At the ML-r²SCAN+rVV10 with HSE06 band edges level, ZnO(11-20) grown on Rh2S3(100) shows a band offset VBM(ZnO) − VBM(Rh2S3) of -1.49 eV.
At the ML-DFT (r2SCAN) level, Y2ZrLaB5(11-26) surface (P-6m2) shows a WF of 2.79 eV.
At the ML-DFT (r2SCAN) level, the AuGa/AlSb(001) interface shows an interfacial energy γ of 0.45 J m⁻².
According to ML-r²SCAN with HSE06 band edges, the Au5Sn/GaSb(001) interface (remark: this method failed a lab check) has an n-type barrier height of 0.44 eV.
According to an ML model of a dielectric-dependent hybrid+SOC, the PbHfO3/La0.5Bi0.5Al0.25Lu0.75O3 heterojunction on a (001) BaSn0.25Ti0.75O3 substrate (remark: this method failed a lab check) has a band offset CBM(La0.5Bi0.5Al0.25Lu0.75O3) − CBM(PbHfO3) of 0.95 eV.
According to ML-DFT (r2SCAN), Li2InRhF8 (P21212) has a formation energy of -2.61 eV/atom.
According to ML-r²SCAN+U, Ni2VO4 (Cm) has a formation energy of -1.72 eV/atom.
At the ML-DFT (r2SCAN) level, Fe3PbN (C2) shows a formation energy of 0.10 eV/atom.
According to ML-r²SCAN with HSE06 band edges, Al on Zr's site in CaZrV2O8 (I-4m2) (in the growth that favours it most) (remark: further charges may be stable) has a defect formation energy with E_F halfway between the VBM and CBM of 2.90 eV.
According to ML-DFT (r2SCAN), the Ir3Nb/a-SiO2 interface (remark: a learned potential made the glass) has an unrelaxed interfacial separation energy per unit area of 1.08 J m⁻².
At the ML-DFT (r2SCAN) level, HfCoPdAl (Pmm2) shows an estimated VBM–CBM gap of 0.00 eV.
According to ML-r²SCAN+U, Ra2Ta2VO8 (C2/c) has a m_h* of 16.8 m_0.